# Properties predicted by machine learning for known or invented materials (not first-principles results)

Calculations on LaZn/Si(110), with segregated Hf with ML-r²SCAN yield an interface energy E_int of -0.48 J/m^2. With ML-r2SCAN+rVV10, we obtain for a (201) slab of monoclinic Cs4Sn2Te7 (C2) a VBM depth below vacuum of 4.33 eV. With ML-HSE, we obtain for Si-La-O-N glass (cation ratio Si:La = 96:4, N/(N+O) = 0.2) (remark: a learned potential made the glass) a predicted E_gap (incl. tail states) of 4.72 eV. Calculations on a β-(AlxGa1−x)2O3 (x = 0.625)/β-Al0.5In0.25Ga1.25O3 heterostructure (substrate: β-Ga2O3(010)) with an ML model of a dielectric-dependent hybrid+SOC (remark: this method failed a lab check) yield a valence band offset (first layer relative to the second layer) of -0.16 eV. Calculations on trigonal Sr2LaAs3O9 (P-3m1) with ML-HSE yield a predicted electronic band gap of 1.75 eV. Calculations on amorphous Ge52Mg36Si12 oxide with ML-r²SCAN (remark: a learned potential made the glass) yield an ε(0) of 8.1. Calculations on Tl dissolved in Al at 650 K with ML-r²SCAN yield a segregation free energy at grain boundaries (ΔF_seg) of -0.75 eV. With an ML model of the study of a defect (r2SCAN, against HSE06's band edges), we obtain for interstitial H in Sr3O2(SO4) (Cmc21) (remark: further charges may be stable) an E_f(defect) at EF = (EV + EC)/2 for the most favorable chemical potentials of 0.58 eV. Calculations on a SrS(100) [Fm-3m]/RbLaSe2(10-14) [R-3m] stack with ML-r2SCAN+rVV10 (remark: this method failed a lab check) yield an interface separation energy of 0.63 J/m^2. Calculations on glassy Zr–In–Mg (61 at.% Zr, 27 at.% In and 12 at.% Mg) with ML-r2SCAN+rVV10 (remark: a learned potential made the glass) yield an E_form of -0.09 eV per atom. Calculations on monoclinic SnGe2O5 (P21/c) with ML-r2SCAN+rVV10 yield a ΔHf of -1.71 eV per atom. With ML-r2SCAN+rVV10, we obtain for a TlBr(110) [Pm-3m]/KErTe2(0001) [R-3m] stack, lattice match 2 (remark: this method failed a lab check) an interface separation energy of 0.46 J/m^2. With an ML model of a learned potential, we obtain for amorphous Sb75Ta25 oxynitride with 18% N a density of 5.65 g/cm3. Calculations on Ni5Ga3/α-Ga2O3(0001) with ML-r²SCAN yield an interface energy E_int of 1.49 J/m^2. With ML-r²SCAN, we obtain for orthorhombic Cu3SF2 (Immm) a predicted electronic band gap of 0.00 eV. Calculations on ScGa2/CdSe(000-1) with ML-r²SCAN yield an interface energy E_int of -0.32 J/m^2. With ML-r²SCAN, we obtain for orthorhombic Nb2V2W3 (Pmm2) a plasma energy ħω_p of 6.28 eV. With ML-r²SCAN, we obtain for CaSnS3 (Cmcm) (remark: without LO-TO splitting) a highest-frequency Γ mode without LO–TO splitting of 345 cm^-1. Calculations on glassy Al–La–B (52 at.% Al, 17 at.% La and 31 at.% B) with ML-r²SCAN (remark: a learned potential made the glass) yield an E_form of -0.19 eV per atom. With ML-HSE06+SOC, we obtain for a Si1−xGex (x = 0.34375)/Si1−xGex (x = 0.4375) heterostructure (substrate: Si0.75Ge0.25(001)) (remark: this method failed a lab check) a valence band offset (first layer relative to the second layer) of -0.09 eV. Calculations on Sc2InS4 (C2/m) with ML-r²SCAN yield a bulk modulus of 52 GPa. With ML-r2SCAN on a learned potential's paths, we obtain for W vacancy diffusion in rhombohedral Nb3W5 (R-3m) (path: the easiest) a diffusion energy barrier of 2.36 eV. Calculations on hexagonal La4Er2MgAl (P63mc) with ML-r²SCAN yield an intrinsic resistivity at 300 K of 162 μΩ cm. With ML-r²SCAN, we obtain for Ti3Si on amorphous ZrO2 with 2 O/nm² between them (remark: a learned potential made the glass) a work of separation W_sep without relaxation of 4.18 J/m^2. Calculations on InZrN2 (I-42d) with ML-HSE yield a predicted electronic band gap of 0.00 eV. Calculations on Te on the Bi site in rhombohedral BiYTe3 (R3m) with ML-HSE (remark: further charges may be stable) yield an E(+/0) - E_VBM of 0.51 eV. Calculations on orthorhombic Ga3Pt2O (Immm) with ML-r²SCAN yield a G of 39.8 GPa. With ML-r2SCAN+U, we obtain for a (210) slab of tetragonal Bi12In19IrO48 (P42/mnm) a VBM depth below vacuum of 4.63 eV. With ML-HSE, we obtain for the (010) surface of Y4SbP3O16 (P21/c) (from the bulk band edges) a VBM depth below vacuum of 8.45 eV. With ML-r2SCAN+rVV10 with HSE06 band edges, we obtain for monolayer MoSSe (S side down) on CoSi2(110) (remark: this method failed a lab check) a Schottky barrier Φn of 0.50 eV. With ML-r2SCAN+rVV10 with HSE06 band edges, we obtain for SrO(100) [Fm-3m] with a Pd2Si(10-10) [P-62m] overlayer (remark: this method failed a lab check) a Schottky barrier Φn of 1.90 eV. With ML-r²SCAN, we obtain for a (110) slab of cubic Ca3Mn3Sn2 (Pn-3m) a specific surface energy of 0.87 J/m^2.